Properties predicted by machine learning for known or invented materials (not simulated directly)

Q: What does ML-r²SCAN+rVV10 shifted to the HSE06 gap give for trigonal C4H8CdF4MoN2O4 [P3_221, #154]?
A: The V-number is 33.3.

Task: estimate the ML-r²SCAN result for orthorhombic Mg2Hf3N5 [Cmmm, #65].
Answer: net magnetization 0.000 μB per atom

Q: What does ML-r²SCAN+rVV10 give for Rb2Pu2ZrS6 [C2/m]?
A: The predicted band-gap energy (incl. SOC) is 0.51 eV.

Task: estimate the ML-r²SCAN result for tetragonal HfCu5Zn4 [P4/mmm, #123].
Answer: tensile modulus 120 GPa

Task: estimate the ML-r²SCAN result for Y2NiCu3Ga4 [P-4m2].
Answer: elastic constant C13 95 GPa

Q: What does ML-r²SCAN give for CaMgAl [P-62m]?
A: The elastic constant C12 is 24 GPa.

Task: estimate the ML-r²SCAN+rVV10 with HSE06 band edges result for the point defect Ca_{S} in triclinic Ca2SnGeS4 [P1, #1] (in the growth that favours it most) (remark: further charges may be stable).
Answer: formation energy (charge +2, Fermi level at VBM) 1.89 eV

Task: estimate the ML-r²SCAN, against HSE06's band edges result for the point defect Ag_{Mg} in wurtzite-derived Mg2PN3.
Answer: deepest defect level measured from the nearest band edge 1.36 eV

Task: estimate the ML-r²SCAN result for hexagonal CaMgGa [P-62m, #189].
Answer: ω_p,max 5.06 eV

Task: estimate the ML-r²SCAN+U result for BaCr2VO6 [Cccm].
Answer: maximum local magnetic moment 2.58 μB

Task: estimate the ML-r²SCAN result for monoclinic PtGeAs [P2_1/c, #14].
Answer: Im ε_inter at ħω = 3 eV 24.2

Task: estimate the ML-r²SCAN+U+rVV10 result for hexagonal FrNiI3 [P6_3/mmc, #194].
Answer: spacing between the uppermost valence band and the next one of like spin 0.005 eV

Q: What does ML-r²SCAN+rVV10 give for trigonal Zn2SnAs2Te [P3m1, #156]?
A: The volume is 26.2 A^3/atom.

Task: estimate the ML-r²SCAN+rVV10 result for triclinic Al2H10C11O2 [P-1, #2].
Answer: ρ 1.47 g cm⁻³

Task: estimate the ML-HSE result for AlInAg2Te2Se2 [R-3].
Answer: refr. index 2.66

Task: estimate the ML-r²SCAN result for CaAuGe [Pnma].
Answer: Fermi velocity v_F (rms) 5.89 ×10⁵ m/s